ML-r²SCAN gives rhombohedral AcGaF₆ [R3̄m, no. 166] an average electron effective mass of 0.5 m_e.
ML-r²SCAN predicts that monoclinic TmInAg₁₀S₈ [C2/c, no. 15] has an average electron effective mass of 0.21 m_e.
ML-r²SCAN gives triclinic Ag₂ZrS₃ [P1, no. 1] an average electron effective mass of 0.9 m_e.
ML-r²SCAN predicts that monoclinic GdSn₂TaV₈O₂₈ [P2₁/c, no. 14] has an average electron effective mass of 3 m_e.
ML-r2SCAN+U+rVV10 predicts that Cs7In7Co8Cl2F42 [C2] has an average electron effective mass of 0.6 m_e.
ML-r²SCAN gives rhombohedral Ho₂Zr₂O₇ [R3̄, no. 148] an average electron effective mass of 1.3 m_e.
ML-r²SCAN predicts that HgGa2SiAs4 [I-42m] has an average electron effective mass of 0.05 m_e.
ML-r2SCAN+rVV10 predicts that monoclinic C₁₃H₇Cl₂FO₂ [P2₁, no. 4] has an average electron effective mass of 7 m_e.
ML-r²SCAN predicts that trigonal Fe₂Co₂TeSF₁₂ [P3, no. 143] has an average electron effective mass of 12 m_e.
ML-r2SCAN+rVV10 predicts that orthorhombic CsTl₂AgCl₄ [Cmcm, no. 63] has an average electron effective mass of 0.6 m_e.
ML-r²SCAN predicts that monoclinic AgHgGaS₃ [Cm, no. 8] has an average electron effective mass of 0.13 m_e.
ML-r²SCAN gives Sr4Ga3RuCl3O9 [C2/c] an average electron effective mass of 12 m_e.
ML-r²SCAN gives monoclinic CsY(SO₃)₂ [C2/c, no. 15] an average electron effective mass of 2.0 m_e.
ML-r2SCAN+rVV10 predicts that orthorhombic FrBi₂Cl₇ [Cmmm, no. 65] has an average electron effective mass of 0.3 m_e.
ML-HSE06 with spin-orbit coupling where it matters gives rhombohedral BiSb₃Te₆ [R3m, no. 160] an average electron effective mass of 0.17 m_e.
ML-r2SCAN+rVV10 gives monoclinic TlRhO₂(OH)₂ [Pm, no. 6] an average electron effective mass of 0.6 m_e.
ML-r²SCAN predicts that trigonal KRuIO₆ [P312, no. 149] has an average electron effective mass of 10 m_e.
ML-r2SCAN+rVV10 predicts that LuSbI6 [C2] has an average electron effective mass of 1.3 m_e.
ML-r²SCAN predicts that Tl6O(AsO4)Br [F-43m] has an average electron effective mass of 0.7 m_e.
ML-r2SCAN+U gives monoclinic Zn₂Mg₃O₈ [C2/m, no. 12] an average electron effective mass of 1.3 m_e.
ML-r2SCAN, without spin-orbit coupling, over all directions gives CaZn2Cd5HgS9 [P42/mnm] an average electron effective mass of 0.21 m_e.
ML-r2SCAN+rVV10 gives Bi2ClF5 [Immm] an average electron effective mass of 0.6 m_e.
ML-r2SCAN+rVV10 predicts that monoclinic C₁₂H₂Cl₈N₂ [P2₁/c, no. 14] has an average electron effective mass of 4 m_e.
ML-r²SCAN gives Ca9GaB2N9 [P-1] an average electron effective mass of 0.4 m_e.
ML-r2SCAN+rVV10 predicts that triclinic C₁₉H₁₅NO₂Y [P1̄, no. 2] has an average electron effective mass of 7 m_e.
ML-r2SCAN+rVV10 gives triclinic K₆Li₃Ta₂Cd₃Br₂₁ [P1̄, no. 2] an average electron effective mass of 8 m_e.
ML-r²SCAN predicts that orthorhombic TlZnAlF₆ [Imma, no. 74] has an average electron effective mass of 1.3 m_e.
ML-r²SCAN gives monoclinic Sr₄C₃Nb₂O₁₅ [P2₁/m, no. 11] an average electron effective mass of 4 m_e.
ML-r2SCAN+rVV10 predicts that rhombohedral Ac₂GeCl₂ [R3̄m, no. 166] has an average electron effective mass of 0.4 m_e.
ML-r²SCAN gives Pa2N3F [Cmmm] an average electron effective mass of 3 m_e.
ML-r²SCAN gives tetragonal ordered Mg₀.₂₅Cd₀.₇₅Se [I4̄2m, no. 121] an average electron effective mass of 0.14 m_e.
ML-r²SCAN predicts that orthorhombic Ho₃InS₆ [Pnnm, no. 58] has an average electron effective mass of 0.6 m_e.